Machine-learning estimates for possibly hypothetical materials (not simulated directly)

At the ML-r²SCAN level, La36BiAs2Rh18 in No. 204 shows an intraband plasma frequency of 1.62 eV. According to ML-HSE06 + SOC, AlAs0.4375P0.0625Sb0.5/In0.25Ga0.75As on InP(001) (remark: this method failed a lab check) has a barrier height for holes going from AlAs0.4375P0.0625Sb0.5 to In0.25Ga0.75As of -0.16 eV. At the ML-r²SCAN+rVV10 level, bilayer TeO2 (remark: this method failed a lab check) shows an interfacial work of separation of 0.448 J m⁻². At the ML-r²SCAN+rVV10 level, BL NbNi2Te3 (remark: this method failed a lab check) shows an interfacial work of separation of 0.357 J m⁻². At the ML-r²SCAN level, ZnAg5 in No. 123 shows a modulus of rigidity of 25.7 GPa. At the ML-r²SCAN level, Ca2DyTaO6 in P21/c (remark: 4f levels left out) shows an estimated bandgap of 4.56 eV. According to ML-r²SCAN+rVV10, hexagonal Dy(0001)/W(100) (Im-3m), coincidence cell 2 (remark: this method failed a lab check) has a separation work of 4.04 J m⁻². According to ML-r²SCAN+rVV10, glassy AgTiSe (atomic ratio Ag:Ti:Se = 29:26:45) (remark: a learned potential made the glass) has a Young's modulus of 47.4 GPa. At the ML-r²SCAN level, the (150) surface of Cs2LiPO4 in Cmc21 shows a γ_surf of 0.28 J m⁻². According to ML-HSE06, MgCoSnO4 in No. 74 has an optical permittivity ε_opt of 3.55. At the ML model of a learned potential level, glassy Si–Ti–O (32 at.% Si, 1.3 at.% Ti and 66.7 at.% O) shows a mass per unit volume of 2.17 g cm⁻³. According to ML-r²SCAN, a Hf5Si4(120) slab in No. 62 has a γ_surf of 2.08 J m⁻². According to ML-r²SCAN, Bi in the Ni matrix (T = 750 K) has a Gibbs free energy of grain boundary segregation of -1.14 eV. According to ML-r²SCAN+rVV10, Al7In8GaTe24 in No. 9 has an average LTC at 300 K excluding isotope scattering, from r2SCAN Boltzmann transport calculations of 1.34 W/m·K. At the ML-r²SCAN with HSE06 band edges level, a NbB/Ga2AsP(110) Schottky junction (remark: this method failed a lab check) shows an n-type Schottky barrier of 0.97 eV. According to ML-HSE06 + SOC, In0.9375Ga0.0625P/In0.3125Ga0.6875P (substrate: GaP0.8125Sb0.1875(001)) (remark: this method failed a lab check) has a barrier height for holes going from In0.9375Ga0.0625P to In0.3125Ga0.6875P of 0.22 eV.